Values estimated by a neural network for materials that may not exist (not simulated directly)

Task: estimate the ML-r²SCAN+rVV10 result for the (010) face of CsKPtSe2 in Imm2, no. 44.
Answer: ionization potential (IP) 3.3 eV

Q: What does ML-r²SCAN+rVV10 give for the (110) face of Y3Sn6N11 in P4bm, no. 100?
A: The ionization potential (IP) is 4.4 eV.

Q: What does ML-r2SCAN give for the (110) face of GdAlO3 (gadolinium aluminate) in Pmc21, no. 26?
A: The ionization potential (IP) is 6.2 eV.

Task: estimate the ML-r²SCAN+rVV10 result for the (11-20) surface of MgAlSbS in R3m.
Answer: ionization potential (IP) 5.1 eV

Q: What does ML-r²SCAN+rVV10 give for the (10-1) face of La2PdPtO6 in P21, no. 4?
A: The ionization potential (IP) is 4.5 eV.

Task: estimate the ML-r²SCAN+D4 result for the (111) face of Sc4SbO4Br in P2/m, no. 10.
Answer: ionization potential (IP) 4.0 eV

Q: What does ML-r²SCAN+rVV10 give for the (010) face of Cu2GeSeS2 in Cc, no. 9?
A: The ionization potential (IP) is 5.2 eV.

Q: What does ML-r2SCAN give for the (11-3) face of KSc2InS4 in P2/m, no. 10?
A: The ionization potential (IP) is 4.1 eV.

Task: estimate the ML-r2SCAN result for the (111) face of Mn7Hf8O22(O2) in C2/m, no. 12.
Answer: ionization potential (IP) 4.7 eV

Task: estimate the ML-r2SCAN result for the (11-1) surface of TbCrO4F in P21/c (remark: 4f levels left out).
Answer: ionization potential (IP) 8.0 eV

Task: estimate the ML-r2SCAN result for the (10-2) face of Na6ZnScAl3SnO12 in C2, no. 5.
Answer: ionization potential (IP) 4.7 eV

Q: What does ML-r2SCAN give for the (01-18) face of HgRh2S4 in R3m, no. 160?
A: The ionization potential (IP) is 5.3 eV.

Q: What does ML-r²SCAN+rVV10 give for the (0001) face of Sb2Se2S in R-3m, no. 166?
A: The ionization potential (IP) is 5.4 eV.

Q: What does ML-r²SCAN+rVV10 give for the (20-1) face of Mg9Al2P8 in Cc, no. 9?
A: The ionization potential (IP) is 4.5 eV.

Task: estimate the ML-r2SCAN result for the (11-2) face of Ca3Zn2AuF13 in P21/c, no. 14.
Answer: ionization potential (IP) 7.9 eV

Q: What does ML-r2SCAN give for the (100) surface of Rb2NaYF6 in Fm-3m?
A: The ionization potential (IP) is 7.2 eV.